Calculated results with some random noise added

crystalline InGaZnO4, with Ga and Zn ordered in rows, complex of an Al_Zn substitution and a vacant O site by approximate HSE06 -> transition level above valence band (+3/+1) 2.23 eV